Machine-learning estimates, not calculations

Task: estimate the ML-estimated HSE06 result for the Al_Y substitutional defect in the first coordination shell of an extra Ni atom between lattice sites in bixbyite Y2O3.
Answer: neutral-state association energy 0.76 eV

Task: estimate the estimated r2SCAN result for Ge(Zr) diffusing via V(Zr) in rock-salt ZrN.
Answer: hopping barrier for long-range diffusion 3.14 eV

Task: estimate the ML-HSE06 result for Mn in place of one Al atom next to an Al atom at an interstitial site in wurtzite AlN (remark: shallow levels aren't counted).
Answer: -1/-2 transition level relative to the CBM (downward) 0.01 eV

Q: What does ML-estimated HSE06 give for S on O's site next to interstitial O in bixbyite In2O3 (remark: shallow levels aren't counted)?
A: The charge transition level (+2/0) below the conduction band minimum is 0.54 eV.

Task: estimate the surrogate HSE06 result for a Sn vacancy beside Si at an O site in alpha-SnO (P4/nmm).
Answer: reaction energy gain for Si_O(+4) + v_Sn(-2) + h⁺ → Si_O–v_Sn(+3) 4.27 eV

Task: estimate the surrogate HSE06 result for the nearest-neighbour configuration of Si occupying one Al site and substitutional Ni on the Al site in corundum (Al2O3).
Answer: binding energy for Ni_Al(+1) + Si_Al(+1) → Ni_Al–Si_Al(+2) -0.32 eV

Task: estimate the ML-predicted r2SCAN result for mobile interstitial La in charge state +3 in Sc2O3 (bixbyite).
Answer: migration energy 2.37 eV

Q: What does estimated HSE06 give for the Be_i-O_i pair in baddeleyite-type HfO2?
A: The fixed-charge binding energy (q = +2) is 0.2 eV.

Task: estimate the ML-estimated HSE06 result for one Sn atom in place of a host Ge atom with an extra Co atom between lattice sites as its nearest neighbour in germanium.
Answer: binding energy (attraction positive) for Sn_Ge(0) + Co_i(+1) → Sn_Ge–Co_i(+1) -0.02 eV

Q: What does ML-r2SCAN give for Ag substituting Rh and migrating via a Rh vacancy in Rh (fcc)?
A: The migration barrier is 1.84 eV.

Q: What does estimated r2SCAN give for In(i) [+1] in Ga2O3 (C2/m) (β-phase)?
A: The kinetic barrier to long-range diffusion is 0.98 eV.

Q: What does ML-estimated HSE06 give for Nb on Si's site next to a vacancy of Si in 4H-SiC?
A: The pair binding energy for a Fermi level at mid-gap is 1.28 eV.

Task: estimate the ML-HSE06 result for Fe migration by the vacancy mechanism in GaN (P63mc) (wurtzite, on Ga's site, paired with a vacancy of Ga, charge +2).
Answer: migration enthalpy 2.84 eV

Q: What does surrogate r2SCAN give for H interstitial in the +1 charge state in BAs (zinc-blende)?
A: The activation energy for migration is 0.59 eV.

Task: estimate the ML-HSE06 result for mobile interstitial Zr carrying total charge +1 in ZnTe (F-43m) (zinc-blende).
Answer: rate-limiting migration barrier 1.64 eV

Q: What does ML-estimated HSE06 give for the 1NN complex of Y occupying one Zr site with one Ba atom in place of a host Hf atom in Hf0.5Zr0.5O2 in hafnia's polar orthorhombic form, with Hf and Zr in alternate (001) planes?
A: The pair binding energy (Ba_Hf(-2) + Y_Zr(-1) → Ba_Hf–Y_Zr(-3)) is -0.18 eV.